Estimates for ideal, clean interfaces

| Compound | Theory | Work of separation (WoS) [J/m2] |
|---|---|---|
| hexagonal LaCu2(10-10)/orthorhombic TaNi3(010) | estimated r²SCAN+rVV10 | 3.7 |
| cubic HfMo2(110)/tetragonal MnIr(112) | estimated r²SCAN+rVV10 | 5 |
| hexagonal TaB2(0001)/W(100) [Im-3m] | estimated r²SCAN+rVV10 | 5.8 |
| tetragonal ZnGeAs2(110)/tetragonal HgCdTe2(100) [zincblende (110)] | estimated r²SCAN+rVV10 | 0.6 |
| orthorhombic W2C(101)/tetragonal NbAs(101) | estimated r²SCAN+rVV10 | 4 |
| Fm-3m Co(111) on Pm-3n Nb3Sn(111) | estimated r²SCAN+rVV10 | 3.7 |
| Cmc21 Ge2ON2(110) on R3m MoS2(0001) | estimated r²SCAN+rVV10 | 0.4 |
| Pnma LaBO3(101) on I4/mmm SrO2(001) | estimated r²SCAN+rVV10 | 0.6 |